The following values are all machine-learning estimates of the named functional's results, rather than calculations or measurements. Some random noise has been added.

What does ML-estimated HSE06 give for the pairwise binding energy of the Ti_i defect in the first coordination shell of C on the N sublattice in bulk hexagonal BN (remark: all defects neutral)? 4.3 eV.
Within the ML-estimated HSE06 approximation, the neutral binding energy (referenced to the two isolated neutral defects, positive if pairing is favoured) for C at an interstitial site captured by an empty B lattice site in zinc-blende BAs takes the value 4.0 eV.
The binding energy (energy released when two neutral defects form a neutral pair) for the first-neighbour pair formed by one W atom in place of a host N atom and the Ni_N substitutional defect in orthorhombic Si2N2O, according to ML-estimated HSE06, is 1.37 eV.
Here the binding energy (cost of moving the two defects far apart, all species neutral) for vanadium at an interstitial site and Na on the Ga sublattice side by side in GaP (F-43m) is given by ML-estimated HSE06 as about 3.1 eV.
Density functional theory with ML-estimated HSE06 puts the pair binding energy for a defect pair in hafnon, HfSiO4 with an extra O atom between lattice sites next to interstitial H (remark: all defects neutral) at 3.0 eV.
The pair binding energy (neutral charge states, negative if unbound) obtained with ML-estimated HSE06 for the nearest-neighbour configuration of the Sn_Te substitutional defect and substitutional Ni on the Te site in monolayer MoTe2 is about 1.0 eV.
Note on substitutional Sb on the P site paired with As at a site normally held by P at nearest-neighbour distance in zinc-blende InP (remark: all defects neutral): pairwise binding energy with ML-estimated HSE06 is 0.4 eV.
Density functional theory with ML-estimated HSE06 puts the pairing energy (isolated neutral defects minus neutral pair, positive if bound) for Ba substituting for Ge with one Cl atom in an interstitial position as its nearest neighbour in rutile GeO2 at 2.97 eV.
Result for interstitial N and As occupying one S site side by side in bulk 2H-MoS2, ML-estimated HSE06 level, pair binding energy (energy of the isolated neutral defects minus that of the neutral pair): 1.5 eV.
Next is Na at an interstitial site directly beside Mo at a site normally held by Hf in HfO2 (P21/c), where ML-estimated HSE06 puts the binding energy (cost of moving the two defects far apart, all species neutral) at 4.34 eV.
The ML-estimated HSE06 number for the pair stabilization energy (energy saved by combining two neutral defects into a neutral complex) of the nearest-neighbour pair of an extra Ni atom between lattice sites and the Se-on-O substitution in bixbyite Y2O3 is 0.7 eV.
